Estimates for ideal, clean interfaces

[ML-estimated r2SCAN+rVV10] Ag(111) on LiCl(110) (rock salt structure) (remark: this method failed a lab check: a work of adhesion's change between two substrates): work of separation = 0.44 J/m²